Learned estimates of DFT results (not calculations):

Crystal & Symmetry & Theory & Estimated absorption onset energy minus bandgap [eV] \\
\hline
rhombohedral TiSc3K3S8 & #166 & ML-r2SCAN shifted to the HSE06 gap & 0.088 \\
triclinic In2YBr3N6O27 & #2 & ML-r2SCAN shifted to the HSE06 gap & 0.070 \\
orthorhombic Na2RbAsS4 & #23 & ML-r2SCAN+rVV10 shifted to the HSE06 gap & 0.590 \\
monoclinic Cd3TlF7 & #12 & ML-r2SCAN shifted to the HSE06 gap & 0.337 \\
orthorhombic ScMgBO4 & #63 & ML-r2SCAN shifted to the HSE06 gap & 0.573 \\
C6H7ClNiOs2S3 & P21/c & ML-r2SCAN+rVV10 shifted to the HSE06 gap & 0.089 \\
orthorhombic SiTe2Se2 & #29 & ML-r2SCAN+rVV10 shifted to the HSE06 gap & 0.238 \\
orthorhombic MgCaSiO4 & #45 & ML-r2SCAN shifted to the HSE06 gap & 0.529 \\
monoclinic PbSbF7 & #4 & ML-r2SCAN shifted to the HSE06 gap & 0.228 \\
trigonal RbGe2VCl8 & #147 & ML-r2SCAN+U+rVV10 shifted to the HSE06 gap & 0.140 \\
monoclinic PbNa2GeCl6 & #12 & ML-r2SCAN+rVV10 shifted to the HSE06 gap & 0.130 \\
tetragonal Bi4Al6KS14 & #129 & ML-r2SCAN shifted to the HSE06 gap+SOC & 0.209 \\
monoclinic PdNiLa2O6 & #14 & ML-r2SCAN+U shifted to the HSE06 gap & 0.280 \\
tetragonal GaMgLaTe4 & #82 & ML-r2SCAN+rVV10 shifted to the HSE06 gap & 0.515 \\
tetragonal Gd4CaON4 & #87 & ML-r2SCAN shifted to the HSE06 gap & 0.228 \\
orthorhombic TiCdNa2F8 & #65 & ML-r2SCAN shifted to the HSE06 gap & 0.155 \\
Cd15H17AgN2O2S & P-1 & ML-r2SCAN+rVV10 shifted to the HSE06 gap & 0.442 \\
orthorhombic Al4CaSe7 & #31 & ML-r2SCAN+rVV10 shifted to the HSE06 gap & 0.237 \\
trigonal CeAgNaCl6 & #163 & ML-r2SCAN+rVV10 shifted to the HSE06 gap & 0.058 \\
trigonal SnCaBaCl6 & #163 & ML-r2SCAN+rVV10 shifted to the HSE06 gap & 0.043 \\
triclinic FeCaNa3O4 & #2 & ML-r2SCAN+U shifted to the HSE06 gap & 0.121 \\
rhombohedral BaCoNb2O8 & #148 & ML-r2SCAN+U shifted to the HSE06 gap & 0.056 \\
Ba2Br3I & P-4m2 & ML-r2SCAN+rVV10 shifted to the HSE06 gap & 0.338 \\
triclinic MoTiAgO6 & #1 & ML-r2SCAN shifted to the HSE06 gap & 0.105 \\
rhombohedral Al2FrCsBr8 & #148 & ML-r2SCAN+rVV10 shifted to the HSE06 gap & 0.184 \\
orthorhombic AgCeCsS3 & #63 & ML-r2SCAN+rVV10 shifted to the HSE06 gap & 0.245 \\
trigonal BaSiF6 & #163 & ML-r2SCAN shifted to the HSE06 gap & 0.373 \\
monoclinic C8H10BaN2O7 & #15 & ML-r2SCAN shifted to the HSE06 gap & 0.083 \\
AlGaSiAg4S7 & P1 & ML-r2SCAN shifted to the HSE06 gap & 0.240 \\
cubic SbNOF6 & #205 & ML-r2SCAN+rVV10 shifted to the HSE06 gap & 0.029 \\
triclinic PbH2F14As2 & #2 & ML-r2SCAN shifted to the HSE06 gap+SOC & 0.156 \\
monoclinic Sn3O3H2I2 & #12 & ML-r2SCAN shifted to the HSE06 gap+SOC & 0.247 \\